TlMn(SO<sub>4</sub>)<sub>2</sub> [P-1, no. 2] | ML-r2SCAN shifted to the HSE06 gap | reciprocal dispersive power 19
C<sub>4</sub>H<sub>14</sub>N<sub>2</sub>O<sub>7</sub>S<sub>2</sub>Cd [P-1, no. 2] | ML-r2SCAN+rVV10 shifted to the HSE06 gap | reciprocal dispersive power 57
ordered Rb<sub>0.5</sub>K<sub>0.5</sub>TlCl<sub>4</sub> [I-4, no. 82] | ML-r2SCAN+rVV10 shifted to the HSE06 gap | reciprocal dispersive power 19
GdBrCl2 [P21/m] | ML-r2SCAN+rVV10 shifted to the HSE06 gap | reciprocal dispersive power 39
BaMgZnF<sub>6</sub> [P-31c, no. 163] | ML-r2SCAN shifted to the HSE06 gap | reciprocal dispersive power 104
Hg<sub>2</sub>OI<sub>2</sub> [Ibam, no. 72] | ML-r2SCAN+rVV10 shifted to the HSE06 gap | reciprocal dispersive power 9
C<sub>10</sub>H<sub>9</sub>BrB<sub>4</sub>S [P-1, no. 2] | ML-r2SCAN+rVV10 shifted to the HSE06 gap | reciprocal dispersive power 15
Ca<sub>4</sub>H<sub>2</sub>C<sub>2</sub>BrO<sub>3</sub>F<sub>9</sub> [P-1, no. 2] | ML-r2SCAN+rVV10 shifted to the HSE06 gap | reciprocal dispersive power 57
Cs2ThCl8 [C2/m] | ML-r2SCAN+rVV10 shifted to the HSE06 gap | reciprocal dispersive power 30
VNb4O12 [P31] | ML-r2SCAN+U shifted to the HSE06 gap | reciprocal dispersive power 21
CaCr<sub>2</sub>TiO<sub>6</sub> [R3, no. 146] | ML-r2SCAN+U shifted to the HSE06 gap | reciprocal dispersive power 20
NaAgLa<sub>2</sub>Cl<sub>8</sub> [P2/m, no. 10] | ML-r2SCAN+rVV10 shifted to the HSE06 gap | reciprocal dispersive power 37
Na<sub>2</sub>MgSiS<sub>4</sub> [I-4, no. 82] | ML-r2SCAN shifted to the HSE06 gap | reciprocal dispersive power 24
RbSnO(AsO4) [Pna21] | ML-r2SCAN shifted to the HSE06 gap | reciprocal dispersive power 46
YHF2 [P63/mmc] | ML-r2SCAN+rVV10 shifted to the HSE06 gap | reciprocal dispersive power 50
Cs<sub>3</sub>Rb<sub>2</sub>HfF<sub>9</sub> [P-3m1, no. 164] | ML-r2SCAN shifted to the HSE06 gap | reciprocal dispersive power 92
Ti<sub>3</sub>Fe<sub>2</sub>W<sub>2</sub>O<sub>12</sub> [R3m, no. 160] | ML-r2SCAN+U shifted to the HSE06 gap | reciprocal dispersive power 9
Na<sub>3</sub>Li<sub>6</sub>Ta<sub>3</sub>O<sub>13</sub> [P422, no. 89] | ML-r2SCAN shifted to the HSE06 gap | reciprocal dispersive power 40
K2HgI3Br [Ama2] | ML-r2SCAN+rVV10 shifted to the HSE06 gap | reciprocal dispersive power 13
LaFe<sub>14</sub>Te<sub>6</sub>O<sub>17</sub> [C2/m, no. 12] | ML-r2SCAN+U shifted to the HSE06 gap | reciprocal dispersive power 8
CaU<sub>2</sub>O<sub>6</sub> [Imma, no. 74] | ML-r2SCAN+U shifted to the HSE06 gap | reciprocal dispersive power 26
Ca<sub>4</sub>Fe<sub>2</sub>AtBr<sub>3</sub>Cl<sub>2</sub>F<sub>6</sub> [P3m1, no. 156] | ML-r2SCAN shifted to the HSE06 gap + spin-orbit coupling | reciprocal dispersive power 31
SbCrO<sub>3</sub> [C2/c, no. 15] | ML-r2SCAN+U shifted to the HSE06 gap | reciprocal dispersive power 15
Cs<sub>3</sub>YNb<sub>2</sub>O<sub>8</sub> [P-3m1, no. 164] | ML-r2SCAN shifted to the HSE06 gap | reciprocal dispersive power 39